Machine-learning estimates, not calculations

Compound & Functional & Remark & Result \\
\hline
AlB2-type YSi2(10-11) on Sr(10-10) & ML-r2SCAN+rVV10 & - & ideal work of separation (W_sep) 1.4 J/m² \\
Ni3B(001) on Zr(10-10) & ML-r2SCAN+rVV10 & - & ideal work of separation (W_sep) 5.7 J/m² \\
P-421m BaSe3(001) on P42/nmc HfO2(001) & ML-r2SCAN+rVV10 & - & ideal work of separation (W_sep) 0.6 J/m² \\
HfPdSn(100) on PdS(001) & ML-r2SCAN+rVV10 & - & ideal work of separation (W_sep) 2.9 J/m² \\
P4/mmm NbIr(100) on P-6m2 NbN(10-10) & ML-r2SCAN+rVV10 & - & ideal work of separation (W_sep) 4.1 J/m² \\
Ir(110) on CoSn(10-10) & ML-r2SCAN+rVV10 & - & ideal work of separation (W_sep) 4.3 J/m² \\
MnPt(001) on Nb(110) & ML-r2SCAN+rVV10 & - & ideal work of separation (W_sep) 4.4 J/m² \\
Cc Cu2GeS3(010) on F-43m ZnTe(110) & ML-r2SCAN+rVV10 & - & ideal work of separation (W_sep) 0.3 J/m² \\
Hf2S(0001) on PbSe(100) & ML-r2SCAN+rVV10 & this method failed a lab check: work of separation & ideal work of separation (W_sep) 2.7 J/m² \\
Fm-3m Al(110) on P4/mcc NbTe4(100) & ML-r2SCAN+rVV10 & - & ideal work of separation (W_sep) 0.8 J/m² \\
P63/mmc Hf(10-10) on P63/mmc C(0001) & ML-r2SCAN+rVV10 & - & ideal work of separation (W_sep) 1.1 J/m² \\
CuTe(001) on AlAs(110) & ML-r2SCAN+rVV10 & this method failed a lab check: work of separation & ideal work of separation (W_sep) 0.2 J/m² \\
Au(110) on ZrSi2(001) & ML-r2SCAN+rVV10 & - & ideal work of separation (W_sep) 2.6 J/m² \\
ZrTe2(0001) on ZnSnP2(110) & ML-r2SCAN+rVV10 & this method failed a lab check: work of separation & ideal work of separation (W_sep) 0.3 J/m² \\
corundum-structured Ga2O3(11−20) with a Pt3Sn(111) overlayer & ML-r2SCAN+rVV10 & this method failed a lab check: a work of adhesion's change between two substrates & separation work 1.3 J/m² \\
InN(0001)A on Sr3SiO5(101) & ML-r2SCAN+rVV10 & - & ideal work of separation (W_sep) 1.9 J/m² \\
CaMoO4(001) with a Be(0001) overlayer & ML-r2SCAN+rVV10 & this method failed a lab check: a work of adhesion's change between two substrates & separation work 0.5 J/m² \\
TlF(100) on ZrSe3(001) & ML-r2SCAN+rVV10 & - & ideal work of separation (W_sep) 0.3 J/m² \\
Pd2Si(10-10) on HfRu(110) & ML-r2SCAN+rVV10 & - & ideal work of separation (W_sep) 4 J/m² \\
4H SiC(11-20) on Pnma YScO3(110) & ML-r2SCAN+rVV10 & - & ideal work of separation (W_sep) 2.9 J/m² \\
Y2Si2O7(111) with a CuZn(110) overlayer & ML-r2SCAN+rVV10 & this method failed a lab check: a work of adhesion's change between two substrates & separation work 0.8 J/m² \\
SrAgP(10-12) on RbLaO2(0001) & ML-r2SCAN+rVV10 & - & ideal work of separation (W_sep) 0.2 J/m² \\
TiO(20-1) on PrOI(001) & ML-r2SCAN+rVV10 & this method failed a lab check: work of separation & ideal work of separation (W_sep) 0.5 J/m² \\
Pm-3m HoTl(100) on I-42m Cu2WS4(001) & ML-r2SCAN+rVV10 & this method failed a lab check: work of separation & ideal work of separation (W_sep) 2.2 J/m² \\